Machine-learning estimates, not calculations

ML-predicted r2SCAN+rVV10 gives orthorhombic Sr2Sn (100) on top of hexagonal ZnO (11-20) a work of separation of 1.5 J/m².

ML-predicted r2SCAN+rVV10 predicts that orthorhombic YGe3 (010) on top of rock-salt NdTe (100) has a work of separation of 1.6 J/m².

ML-predicted r2SCAN+rVV10 predicts that bcc Ta (110) on top of orthorhombic TlI (001) (remark: this method failed a lab check: work of separation) has a work of separation of 1.3 J/m².

ML-predicted r2SCAN+rVV10 predicts that tetragonal Sr2TiO4 (001) on top of orthorhombic La3TaO7 (100) has a work of separation of 0.9 J/m².

ML-predicted r2SCAN+rVV10 gives the Pb (111)/FeB-type ZrSi (111) interface (remark: this method has passed no lab check, and failed one on pairs that react) a work of separation of 1.4 J/m².

ML-predicted r2SCAN+rVV10 predicts that hexagonal Ti (0001) on top of trigonal Mg4Ta2O9 (0001) (remark: this method failed a lab check: work of separation) has a work of separation of 2.3 J/m².

ML-predicted r2SCAN+rVV10 predicts that P63/mmc Zr(0001) on P63/mmc Ru(10-11) has a work of separation of 5.5 J/m².

ML-predicted r2SCAN+rVV10 gives cubic YMg (111) on top of hexagonal Ru (10-11) a work of separation of 3.6 J/m².

ML-predicted r2SCAN+rVV10 predicts that hexagonal TaSi2 (10-10) on top of cubic PbTe (100) (remark: this method failed a lab check: work of separation) has a work of separation of 1.4 J/m².

ML-predicted r2SCAN+rVV10 gives cubic MgPd (100) on top of hexagonal LiO (10-12) (remark: this method failed a lab check: work of separation) a work of separation of 6.2 J/m².

ML-predicted r2SCAN+rVV10 gives tetragonal AlInAs2 (100) [zincblende (110)] on top of stannite Cu2CdGeTe4 (001) a work of separation of 0.5 J/m².

ML-predicted r2SCAN+rVV10 gives the Nb (110)/B-terminated aluminium diboride-type NbB2 (0001) interface (remark: this method has passed no lab check, and failed one on pairs that react) a work of separation of 6.2 J/m².

ML-predicted r2SCAN+rVV10 gives orthorhombic NiSi (011) on top of fcc Ag (110) a work of separation of 2.1 J/m².

ML-predicted r2SCAN+rVV10 predicts that Fm-3m Pt(111) on Fm-3m ThGe(100) has a work of separation of 3.8 J/m².

ML-predicted r2SCAN+rVV10 gives hexagonal Hf2S (0001) on top of tetragonal Zr2Ni (110) a work of separation of 3.6 J/m².

ML-predicted r2SCAN+rVV10 predicts that Ir(001) on LaAlO3(10−10) (rhombohedral perovskite structure) (remark: this method failed a lab check: a work of adhesion's change between two substrates) has a work of separation of 1.4 J/m².

ML-predicted r2SCAN+rVV10 predicts that Pm-3m NbO(110) on P63/mmc V2AlC(0001) has a work of separation of 2.3 J/m².

ML-predicted r2SCAN+rVV10 predicts that C2 Ni5Ge3(100) on P63/mmc GaSe(0001) (remark: this method failed a lab check: work of separation) has a work of separation of 0.7 J/m².

ML-predicted r2SCAN+rVV10 predicts that cubic LaCd (110) on top of orthorhombic SrZnO2 (100) (remark: this method failed a lab check: work of separation) has a work of separation of 1.7 J/m².

ML-predicted r2SCAN+rVV10 predicts that cubic YPd3 (111) on top of cubic AcH2 (110) has a work of separation of 1.8 J/m².

ML-predicted r2SCAN+rVV10 predicts that the Ca (111)/CuAl2-type Ta2Si (112) interface (remark: this method has passed no lab check, and failed one on pairs that react) has a work of separation of 2.3 J/m².

ML-predicted r2SCAN+rVV10 predicts that cubic InP (110) on top of orthorhombic ScAlN2 (010) [wurtzite (10-10)] has a work of separation of 1.3 J/m².

ML-predicted r2SCAN+rVV10 gives I4/mmm La2BiO2(103) on I4/mmm MoSi2(001) a work of separation of 1.5 J/m².

ML-predicted r2SCAN+rVV10 gives Pmc21 AlGaN2(100) [wurtzite (11-20)] on R-3c IrF3(01-12) a work of separation of 2.6 J/m².

ML-predicted r2SCAN+rVV10 gives Pm-3m NiAl(110) on Pnma CaZrO3(001) (remark: this method failed a lab check: work of separation) a work of separation of 1.4 J/m².

ML-predicted r2SCAN+rVV10 gives hexagonal Ta5N6 (10-10) on top of cubic CsPbF3 (110) (remark: this method failed a lab check: work of separation) a work of separation of 1.5 J/m².

ML-predicted r2SCAN+rVV10 gives FeB-type ZrGe (110) on top of hexagonal WN (10-10) a work of separation of 1.7 J/m².

ML-predicted r2SCAN+rVV10 predicts that orthorhombic Cs2P3 (111) on top of cubic BaS (100) has a work of separation of 0.3 J/m².

ML-predicted r2SCAN+rVV10 gives bcc Ta (110) on top of bcc Cs (100) a work of separation of 0.9 J/m².

ML-predicted r2SCAN+rVV10 gives fluorite-type NiSi2 (111) on top of cubic MgSe2 (100) (remark: this method failed a lab check: work of separation) a work of separation of 0.7 J/m².

ML-predicted r2SCAN+rVV10 gives C2/m Lu2Si2O7(010) on Fm-3m CaF2(111) a work of separation of 1.1 J/m².

ML-predicted r2SCAN+rVV10 gives tetragonal YSi2 (001) on top of tetragonal Bi2O2Te (103) (remark: this method failed a lab check: work of separation) a work of separation of 1.1 J/m².